Cu3VTe4 [P-43m], tungsten on the vanadium site, in the growth limit that most favours this defect / ML-r2SCAN+rVV10 with HSE06 band edges (remark: further charges may be stable) / formation energy (E_F = E_g/2): 0.43 eV
BaInBi [P3m1], bismuth vacancy, in the growth limit that most favours this defect / ML-r2SCAN with HSE06 band edges (remark: further charges may be stable) / formation energy (E_F = E_g/2): 1.42 eV
Cu3PSe4 [I-42m], arsenic on the selenium site, in the growth limit that most favours this defect / ML-r2SCAN with HSE06 band edges (remark: further charges may be stable) / formation energy (E_F = E_g/2): 0.89 eV
Pb5SnTi4O15 [Cmm2], Cl on O's site, in the growth that favours it most / ML-r2SCAN with HSE06 band edges (remark: further charges may be stable) / formation energy (E_F = E_g/2): 1.47 eV
K2SrP4O12 [I-4], barium on the potassium site, in the growth limit that most favours this defect / ML-r2SCAN with HSE06 band edges (remark: further charges may be stable) / formation energy (E_F = E_g/2): 0.20 eV
Ba6LaScSn21S30 [P63/m], S vacancy, in the growth that favours it most / ML-r2SCAN with HSE06 band edges (remark: further charges may be stable) / formation energy (E_F = E_g/2): 1.20 eV
Mg2Ge [Fm-3m], calcium on the magnesium site, in the growth limit that most favours this defect / ML-r2SCAN with HSE06 band edges (remark: further charges may be stable) / formation energy (E_F = E_g/2): 0.61 eV
Ba3P2Se8 [P21/c], Y on Ba's site, in the growth that favours it most / ML-r2SCAN+rVV10 with HSE06 band edges (remark: further charges may be stable) / formation energy (E_F = E_g/2): 1.49 eV